Estimated by a model fitted to DFT

{"formula": "monoclinic ZrO2", "case": "Zn occupying one Zr site and the Nb_Zr substitutional defect on neighbouring sites", "xc": "surrogate HSE06", "remark": "shallow levels aren't counted", "position of the +1/0 level above the VBM [eV]": 0.99}
{"formula": "HfO2", "sg": "Pca21", "case": "one Ca atom in place of a host Hf atom with the W-on-Hf substitution as its nearest neighbour", "xc": "ML-estimated HSE06", "remark": "shallow levels aren't counted", "0/-1 charge-state transition energy above the VBM [eV]": 3.4}
{"formula": "hexagonal La2O3", "case": "Ga on La's site next to interstitial O", "xc": "ML-estimated HSE06", "remark": "shallow levels aren't counted", "-2/-4 level, VBM-referenced [eV]": 4.58}
{"formula": "diamond cubic Si", "case": "N_i interstitial next to interstitial Na", "xc": "estimated HSE06", "remark": "shallow levels aren't counted", "transition level above valence band (+1/0) [eV]": 0.26}
{"formula": "Hf0.5Zr0.5O2 in hafnia's polar orthorhombic form, with Hf and Zr in alternate (001) planes", "case": "B_Hf-Si_Hf complex", "xc": "ML-HSE06", "remark": "shallow levels aren't counted", "energy of the +3/+2 transition above the valence band top [eV]": 0.43}
{"formula": "anatase TiO2", "sg": "I41/amd", "case": "Be_i interstitial beside a Ba_Ti substitution", "xc": "ML-predicted HSE06", "remark": "shallow levels aren't counted", "ε(+2/+1) above the valence band maximum [eV]": 1.39}
{"formula": "wurtzite GaN", "case": "nearest-neighbor pair of an extra, interstitial F atom and a Zr_Ga substitution", "xc": "estimated HSE06", "remark": "shallow levels aren't counted", "+1/0 charge-state transition energy above the VBM [eV]": 0.24}
{"formula": "wurtzite AlN", "case": "oxygen substituting for nitrogen paired with zirconium in place of one aluminum atom", "xc": "surrogate HSE06", "remark": "shallow levels aren't counted", "-1/-2 thermodynamic level (from VBM) [eV]": 5.32}
{"formula": "cubic GaAs", "case": "Al on the Ga site paired with Ta at a Ga site", "xc": "surrogate HSE06", "remark": "shallow levels aren't counted", "+2/+1 level, VBM-referenced [eV]": 0.59}
{"formula": "corundum (Al2O3)", "case": "Li occupying one Al site and Zn at a site normally held by Al side by side", "xc": "ML-predicted HSE06", "remark": "shallow levels aren't counted", "thermodynamic +2/+1 level above the valence band [eV]": 0.23}
{"formula": "cubic GaP", "case": "single Nb atom replacing Ga with the Ga vacancy as its nearest neighbour", "xc": "estimated HSE06", "remark": "shallow levels aren't counted", "position of the -1/-2 level above the VBM [eV]": 1.43}
{"formula": "cubic In2O3", "case": "Al-on-In substitution immediately neighbouring As substituting for O", "xc": "estimated HSE06", "remark": "shallow levels aren't counted", "transition level above valence band (+1/-1) [eV]": 2.22}
{"formula": "4H-SiC", "case": "extra Li atom between lattice sites as a nearest neighbour of a single F interstitial", "xc": "ML-estimated HSE06", "remark": "shallow levels aren't counted", "transition level above valence band (+2/0) [eV]": 0.56}
{"formula": "bulk 2H-WSe2", "case": "Mo on W's site next to interstitial Mn", "xc": "surrogate HSE06", "remark": "shallow levels aren't counted", "location of ε(+1/0) above the valence band edge [eV]": 1.26}
{"formula": "cassiterite (SnO2)", "case": "Ca on the Sn site next to Ni substituting for Sn", "xc": "ML-estimated HSE06", "remark": "shallow levels aren't counted", "transition level above valence band (-3/-4) [eV]": 2.82}
{"formula": "wurtzite ZnO", "case": "interstitial Cl atom adjacent to a single Cu atom replacing Zn", "xc": "surrogate HSE06", "remark": "shallow levels aren't counted", "ε(+1/0) referenced to the valence band edge [eV]": 1.84}
{"formula": "c-BAs", "case": "one Na atom in an interstitial position adjacent to a single Ta atom replacing B", "xc": "ML-estimated HSE06", "remark": "shallow levels aren't counted", "location of ε(+2/+1) above the valence band edge [eV]": 0.69}
{"formula": "bulk 2H-MoS2", "case": "one Zr atom in place of a host Mo atom next to one Cu atom in place of a host Mo atom", "xc": "ML-estimated HSE06", "remark": "shallow levels aren't counted", "E(-2/-3) − E_VBM [eV]": 0.99}
{"formula": "HfSiO4", "sg": "I41/amd", "case": "1NN complex of the Cl_O substitutional defect with substitutional Cd on the Si site", "xc": "ML-estimated HSE06", "remark": "shallow levels aren't counted", "ε(0/-1) referenced to the valence band edge [eV]": 1.6}
{"formula": "α-quartz SiO2", "case": "B on Si's site next to Nb on Si's site", "xc": "ML-estimated HSE06", "remark": "shallow levels aren't counted", "0/-1 thermodynamic level (from VBM) [eV]": 5.61}
{"formula": "zinc-blende InP", "sg": "F-43m", "case": "F on the P site next to Lu at an In site", "xc": "surrogate HSE06", "remark": "shallow levels aren't counted", "+1/0 ionization level above the VBM [eV]": 0.94}
{"formula": "zinc-blende GaSb", "case": "nearest-neighbour pair of the Sb vacancy and one N atom in an interstitial position", "xc": "surrogate HSE06", "remark": "shallow levels aren't counted", "transition level for 0/-2 relative to the VBM [eV]": 0.68}
{"formula": "β-Si3N4", "sg": "P63/m", "case": "S substituting for N beside substitutional Ca on the Si sublattice", "xc": "estimated HSE06", "remark": "shallow levels aren't counted", "+1/0 level, VBM-referenced [eV]": 1.06}
{"formula": "CuAu-I ordered InGaAs2", "sg": "P-4m2", "case": "Sr on the In site next to the In vacancy, an ordered alloy", "xc": "ML-HSE06", "remark": "shallow levels aren't counted", "position of the -1/-2 level above the VBM [eV]": 0.46}
{"formula": "cubic Y2O3", "sg": "Ia-3", "case": "F_O-N_i pair", "xc": "surrogate HSE06", "remark": "shallow levels aren't counted", "E(+1/0) − E_VBM [eV]": 2.13}